{"compound": "La3BeAlS7", "space_group": "P63", "method": "ML-r2SCAN with spin–orbit coupling", "r2SCAN E_g w/ SOC [eV]": 2.39}
{"compound": "SrGe2SnS4", "space_group": "P2/m", "method": "ML-r2SCAN with spin–orbit coupling", "r2SCAN E_g w/ SOC [eV]": 0.30}